| Crystal | Symmetry | Case | Theory | Remark | Result |
|---|---|---|---|---|---|
| Cd2SnSiAs4 | I-4 | C_As, in the growth that favours it most | ML-r²SCAN+rVV10 with HSE06 band edges | further charges may be stable | formation energy with the Fermi level at midgap 2.7 eV |
| MgHgCd2S4 | Pmn21 | H_i, in the growth that favours it most | ML-r²SCAN+rVV10 with HSE06 band edges | further charges may be stable | formation energy with the Fermi level at midgap 1.0 eV |
| ZrO2 | P21/c | Nb on Zr's site | an ML model of the study of a defect (r²SCAN, against HSE06's band edges) | further charges may be stable | defect formation energy E_f (E_F at midgap, most favorable chemical potentials) -0.3 eV |
| HgZn2SiS5 | P1 | Au_S | an ML model of the study of a defect (r²SCAN+rVV10, against HSE06's band edges) | further charges may be stable | defect formation energy E_f (E_F at midgap, most favorable chemical potentials) 1.7 eV |
| Sb2(SO4)3 | P21/c | Cu_i, in the growth that favours it most | ML-r²SCAN with HSE06 band edges | further charges may be stable | formation energy with the Fermi level at midgap 1.4 eV |
| ScSe2 | C2/m | H_i | an ML model of the study of a defect (r²SCAN, against HSE06's band edges) | further charges may be stable | defect formation energy E_f (E_F at midgap, most favorable chemical potentials) 1.3 eV |
| PdSi3P4 | Pmn21 | N_P, in the growth that favours it most | ML-r²SCAN with HSE06 band edges | further charges may be stable | formation energy with the Fermi level at midgap 1.9 eV |
| Mg2GaSbN4 | Pmn21 | Mn_Ga | an ML model of the study of a defect (r²SCAN, against HSE06's band edges) | further charges may be stable | defect formation energy E_f (E_F at midgap, most favorable chemical potentials) 0.8 eV |
| C5H12BrNO | P21/m | Si_H, in the growth that favours it most | ML-r²SCAN with HSE06 band edges | further charges may be stable | formation energy with the Fermi level at midgap 3.4 eV |
| orthorhombic Bi4O15W3 | Ima2 | Al incorporated on the Bi sublattice, optimal growth conditions for forming the defect | ML-r²SCAN with HSE06 band edges | further charges may be stable | formation energy with the Fermi level at midgap 1.6 eV |
| Cu2BeGeSeS3 | Cm | H_i | an ML model of the study of a defect (r²SCAN, against HSE06's band edges) | further charges may be stable | defect formation energy E_f (E_F at midgap, most favorable chemical potentials) 1.9 eV |
| Tm2SnHg2Ge2O11 | Cc | V_Hg, in the growth that favours it most | ML-r²SCAN with HSE06 band edges | further charges may be stable | formation energy with the Fermi level at midgap 2.8 eV |